Machine-learning estimates, not calculations

Q: What does ML-predicted r2SCAN+rVV10 give for P-6m2 WN(10-12) on I4/mmm Tb2O2Te(103) (remark: this method failed a lab check: work of separation)?
A: The work of separation is 2.1 J/m².

Task: estimate the ML-predicted r2SCAN+rVV10 result for Im3̄m Li(110) with a C2/m NbTe₂(201̄) overlayer.
Answer: work of separation 1.6 J/m²